compound	space group	theory	result
LiPdSmO<sub>4</sub>	Imma	ML-r2SCAN+U	single-crystal elastic constant C66 41.5 GPa
Si<sub>4</sub>H<sub>7</sub>O<sub>3</sub>V	Pc	ML-r2SCAN+rVV10 shifted to the HSE06 gap	lowest photon energy with direct absorption coefficient α<sub>dir</sub> ≥ 10 μm⁻¹ 2.87 eV
V<sub>8</sub>Cr<sub>2</sub>Pt	C2/m	ML-r²SCAN	Fermi-level density of states 0.77 per eV per atom
La<sub>4</sub>AuAsTe<sub>2</sub>	P2/m	ML-r2SCAN+rVV10	(ρλ)_max (worst transport axis) 40.7 ×10⁻¹⁶ Ω m²